Machine-learning estimates, not calculations

We ran surrogate hybrid DFT (HSE06) on P on Si's site next to interstitial vanadium (V, which isn't a vacancy) in diamond cubic Si [Fd-3m] and found that its binding energy (positive if they attract) (between neutral defects) is 0.51 eV.
We ran ML-HSE06 on aluminum at a carbon site paired with chlorine on the carbon site in C [Fd-3m] and found that its stabilization energy of the pair in Al_C(-1) + Cl_C(-1) → Al_C–Cl_C(-2) is 1.15 eV.